ML estimates for known or invented materials (not simulated directly).

| crystal | symmetry | theory | volume [Å³ per atom] |
|---|---|---|---|
| Hf12Ta18Cu2Ge3Bi5 | Pmma | ML-r2SCAN | 20.2 |